Q: What does ML-r²SCAN+rVV10 give for triclinic KYGe₂Br₈ [P1̄]?
A: The valence band DOS mass is 3.88 m_e.